Rough figures, taken from calculations and perturbed at random

approximate HSE gives the (Ta_Hf + Nᵢ) complex in monoclinic hafnia (remark: Ta_Hf–N_i can rearrange into a lower defect; N_i(-3) can rearrange into a lower defect; the host may rearrange around N_i(-3); N_i can rearrange into a lower defect) a binding energy (positive if they attract) (Ta_Hf(-1) + N_i(-3) → Ta_Hf–N_i(-4)) of -0.15 eV.